Properties predicted by machine learning for real and hypothetical materials

NaTaLa2O6 (sodium tantalum lanthanum oxide) (space group Pmn2_1, orthorhombic), Hf replacing Ta, in the growth limit that most favours this defect by ML-r2SCAN with HSE06 band edges (remark: further charges may be stable) => defect formation energy at mid-gap -0.69 eV
delafossite ErKSe2 by ML-r2SCAN+rVV10 => rigidity modulus 28.5 GPa
CuFe2(AsO4)2(OH)2 (space group P-1) by ML-r2SCAN+U (remark: without LO-TO splitting) => highest-frequency Γ mode without LO–TO splitting 3635 cm^-1
wurtzite-derived Mg2N3P, Rh replacing Mg by ML-r2SCAN with HSE06 band edges (remark: further charges may be stable) => (0/-) acceptor level above the valence band 2.93 eV